A fitted model's guesses for possibly hypothetical materials (not calculations).

Within ML-DFT-r2SCAN, tetragonal intermetallic Rh$_2$CuAl$_9$ [P4/mmm, No. 123] is found to have a K$_0$ of 130 GPa. Within ML-r²SCAN+U, trigonal CoTiP$_2$O$_8$ [P$\bar{3}$, No. 147] is found to have a K$_0$ of 53 GPa. Within ML-DFT-r2SCAN, orthorhombic cobalt iron sulfide (CoFe$_2$S$_3$) [Imm2, No. 44] is found to have a K$_0$ of 61 GPa. SrLaO(BO3) [Pnma] was studied in ML-DFT-r2SCAN, where its K$_0$ equals 94 GPa. Within ML-DFT-PBEsol, SrYb10YGa4Au8 [Imm2] is found to have a K$_0$ of 63 GPa. tetragonal Cu$_2$ScGeP [P4/nmm, No. 129] was studied in ML-DFT-r2SCAN, where its K$_0$ equals 119 GPa. monoclinic Lu$_8$Te$_9$PbS$_4$ [C2/m, No. 12] was studied in ML-r²SCAN+rVV10, where its K$_0$ equals 41.5 GPa. Within ML-DFT-r2SCAN, hexagonal intermetallic PdTc$_2$ [P6$_3$/mmc, No. 194] is found to have a K$_0$ of 287 GPa. Within ML-DFT-r2SCAN, orthorhombic barium magnesium oxide (Ba$_2$MgO$_3$) [Immm, No. 71] is found to have a K$_0$ of 79 GPa. orthorhombic lithium copper aluminum selenide (LiCu$_5$Al$_6$Se$_{12}$) [P222$_1$, No. 17] was studied in ML-DFT-r2SCAN, where its K$_0$ equals 66 GPa. tetragonal Mg$_5$SiSb$_2$ [P4$_3$2$_1$2, No. 96] was studied in ML-DFT-r2SCAN, where its K$_0$ equals 47.7 GPa. trigonal Hf$_2$OCr$_3$ [P3m1, No. 156] was studied in ML-DFT-r2SCAN, where its K$_0$ equals 129 GPa. Within ML-DFT-r2SCAN, orthorhombic intermetallic Ru$_5$RhGa$_6$ [Immm, No. 71] is found to have a K$_0$ of 224 GPa. triclinic yttrium silver oxide (Y$_3$AgO$_6$) [P$\bar{1}$, No. 2] was studied in ML-DFT-r2SCAN, where its K$_0$ equals 146 GPa. Within ML-r²SCAN+rVV10, monoclinic Bi$_9$Al$_3$Sr$_{18}$Sb$_4$P$_2$ [P2$_1$, No. 4] is found to have a K$_0$ of 35.3 GPa. tetragonal InZr$_9$Hf$_{10}$As$_2$N$_{12}$ [I4/mmm, No. 139] was studied in ML-DFT-r2SCAN, where its K$_0$ equals 189 GPa.